Estimates, from a fitted model

Columns: ML-estimated lattice constant a [Å]; ML-estimated volume per atom V₀ [Å³]; ML-estimated Debye characteristic temperature [kelvin]
TmCu4Hg (F-43m) = 7.12, 15.2, 255
Pd₂TiMnO₆ (Pm3̄m, No. 221) = 5.406, 10.6, 469
Be₅Ni (F4̄3m, No. 216) = 5.693, 8.2, 882
Sr₃Mg₂Fe₂O₅S₂ (I4/mmm, No. 139) = 3.849, 15.0, 393
La₂Cu₂As (P4/mbm, No. 127) = 6.63, 23, 229
CaFe1.13Rh0.87Si2 (I4/mmm) = 4.138, 16.1, 400
Mn1.35TiB2Ir1.65 (P-62m) = 7.85, 11.0, 433
Ho₃In₂Rh₃O₁₂ (Ia3̄d, No. 230) = 12.19, 12.3, 414
Ag3Ge (P63/mmc) = 5.361, 16.9, 220
Li₂TiCl₆ (P4₂/mnm, No. 136) = 6.59, 21, 262
YSn₂Pt₃ (P6/mmm, No. 191) = 5.534, 19.7, 237
W3In (Pm-3n) = 5.183, 16.6, 335
Y₄Ga₁₂Ni (Im3̄m, No. 229) = 8.29, 18.4, 353
K(FeTe)₂ (I4/mmm, No. 139) = 4.218, 25, 170
In2Se2Sb (I4/mmm) = 4.720, 30, 161
MnFeP₂O (P3̄m1, No. 164) = 4.865, 12.4, 503
Yb2SnOs2 (P42/mnm) = 7.43, 20, 210
Ni₀.₆Sr₁.₄ZnWO₆ (I4/m, No. 87) = 6.54, 12.0, 394
CaNd3GaS7 (P63) = 10.09, 22, 294
Sc₂Ni₃Ge₃O₁₂ (Ia3̄d, No. 230) = 11.11, 10.7, 588
HoRbSO (P4/nmm, No. 129) = 3.901, 22, 284
AlO4TmZn (R-3m) = 3.584, 11.5, 513
DyFePO (P4/nmm, No. 129) = 3.812, 14.8, 368
SrTe₂ (I4/mcm, No. 140) = 7.09, 34, 196